# Estimates from a network trained on simulations

Calculations on Sc4In2P3F9 (P21/c) with ML-r²SCAN+U yield a shear modulus of elasticity of 32 GPa.